Wherever a method is named below, the value is a machine-learned estimate of what it would give, not a calculation or measurement. Some random noise has been added.

Evaluating the relaxed work of adhesion for a film of Re(0001) on CrB-type VB(111) with 6.7 atoms/nm² of Cl at the interface (remark: not checked against measurements) with surrogate r2SCAN gives 0.49 J/m².
Our surrogate r2SCAN estimate of the interfacial work of separation (both surfaces relaxed, impurity retained by the one that binds it more strongly) for the Au(111)/A-type sesquioxide-type La2O3(0001) boundary decorated with 1.3e15 atoms/cm² of Cl (remark: not checked against measurements) is about 0.9 J/m2.
The surrogate r2SCAN result for the dopant segregation energy (best interface site relative to the semiconductor interior, negative if the interface is preferred) of substitutional P sitting between the Al film and the Ge(001) surface (remark: an idealized interface) is -2.0 eV.
Question: For a complex of O at an interstitial site and the C_i defect at nearest-neighbour separation in 4H-SiC (remark: all defects neutral), what is the pairwise binding energy in surrogate HSE06? Answer: about 2.1 eV.
The value we adopt for the surrogate r2SCAN relaxed work of separation of Mo-ended CuAl2-type Mo2B(001) coated with Y(0001), with 5.4e14 atoms/cm² of B at the boundary (remark: not checked against measurements) is about 3.6 J/m².
Modelling the first-neighbour pair formed by a single Zn interstitial and substitutional Mn on the Ge site in SiGe, ordered as zinc blende (the real alloy is random) (remark: all defects neutral) with surrogate HSE06, one finds that the defect-pair binding energy is 2.10 eV.
